Machine-learning estimates for materials that may not exist

We ran ML-DFT (r2SCAN) on SrSn4(AsO4)6 in R-3 and found that its highest longitudinal-optic mode frequency at the Brillouin zone centre is 990 cm-1.
We ran ML-DFT (r2SCAN) on HfFe4Pd in F-43m and found that its magnetic polarization J is 1.408 T.
We ran ML-DFT (r2SCAN) on Ca3Zn22Fe11Pd3 in C2/m and found that its lowest plasmon energy ħω_pl is 13.1 eV.
When K2Tl3NpO6 in C2/m is calculated with ML-hybrid DFT (HSE06), the predicted SOC-corrected minimum direct gap is 2.05 eV.
When La4Sn3O12 in P-1 is calculated with ML-r2SCAN shifted to the HSE06 gap, the predicted absorption onset relative to the band gap is 0.240 eV.
When Li6Mn4OsO12 in C222 is calculated with ML-r2SCAN+U, the C12 is 66 GPa.
When ZnInGe5 in P4/mmm is calculated with ML-DFT (r2SCAN), the bare conduction-electron plasma energy E_p is 6.82 eV.
When C4H2O3 in P212121 is calculated with ML-r2SCAN with spin–orbit coupling, the CB spin splitting is 0.0 meV.
When Ca2FeCo8Ni3Se3 in Cmmm is calculated with ML-DFT (r2SCAN), the reflectivity at 633 nm is 54.9 %.
We ran ML-r2SCAN+rVV10 on BaAc2MnSe5 in I4/mcm and found that its bandgap calculated with spin–orbit coupling (SOC) is 1.62 eV.
We ran ML-r2SCAN+U on NiCrTiO4 in P63 and found that its maximum magnetic moment on an individual atom is 2.43 μ_B.
We ran ML-hybrid DFT (HSE06) on the point defect F_Fe in RuFe2 in Pnnm (remark: further charges may be stable) and found that its (0/-) thermodynamic transition level below the conduction band edge is 0.47 eV.